Estimates, from a fitted model

Columns: ML-estimated lattice constant c [Å]; ML-estimated Debye temperature θ_D [kelvins]; ML-estimated shear modulus [GPa]; ML-estimated formation enthalpy [eV/atom]
EuLa2BrS4 (P4/mmm), 11.0 248 29 -2.38
hexagonal KSr3Ca4V7Ni3O28 (P6_3mc), 8.2 450 42 -2.68
NiClF (P4/nmm), 9.4 309 24 -1.60
hexagonal SrYbSi2Al2O2P5 (P6_3mc), 13.3 385 40 -1.48
hexagonal NiI5 (P6/mmm), 10.5 117 8 -0.13
tetragonal BaAlB2Pd2 (I4/mmm), 7.3 330 52 -0.47
hexagonal SmGeAu (P6_3mc), 7.1 263 44 -0.83
rhombohedral Fe2SiF (R-3m), 13.2 450 63 -1.02